According to ML-r2SCAN, a neutral missing nickel atom (v(Ni)) in tetragonal NiHf4P (space group P4/mcc) (Ni-rich) has a defect formation energy of 2.2 eV. According to ML-r2SCAN, a neutral missing nitrogen atom (v(N)) in rhombohedral Mg3B2N4 (space group R-3m) (N-rich) has a defect formation energy of 4.3 eV. According to ML-r2SCAN, a neutral missing phosphorus atom (v(P)) in hexagonal Sc2GeP (space group P63/mmc) (P-rich) has a defect formation energy of 3.9 eV. At the ML-r2SCAN+rVV10 level, a neutral missing copper atom (v(Cu)) in kesterite ZnCu2GeTe4 (Cu-rich) shows a defect formation energy of 0.2 eV. At the ML-r2SCAN level, a neutral V vacancy in V3Fe6Ir2Rh9 (space group P3m1) (V-rich) shows a defect formation energy of 2.4 eV. At the ML-r2SCAN level, a neutral missing silicon atom (v(Si)) in tetragonal Ni2ZrSi2 (space group I4/mmm) (Si-rich) shows a defect formation energy of 3.1 eV. At the ML-r2SCAN level, a neutral missing silver atom (v(Ag)) in orthorhombic Ag2GeS3 (space group Imm2) (Ag-rich) shows a defect formation energy of 0.4 eV. At the ML-r2SCAN+rVV10 level, a neutral missing sulfur atom (v(S)) in cubic Mg3CdS4 (space group P-43m) (S-rich) shows a defect formation energy of 3.9 eV. According to ML-r2SCAN, a neutral missing tellurium atom (v(Te)) in monoclinic La2AlTe4 (space group C2/m) (Te-rich) has a defect formation energy of 2.8 eV. According to ML-r2SCAN, a neutral missing tellurium atom (v(Te)) in tetragonal Cd2AgTlTe4 (space group I-42m) (Te-rich) has a defect formation energy of 1.7 eV. At the ML-r2SCAN level, a neutral missing magnesium atom (v(Mg)) in tetragonal SnAl2MgP4 (space group I-4) (Mg-rich) shows a defect formation energy of 4.7 eV. At the ML-r2SCAN+U level, a neutral missing oxygen atom (Va(O)) in orthorhombic VMg30CuO32 (space group Pmmm) (O-rich) shows a defect formation energy of 5.4 eV.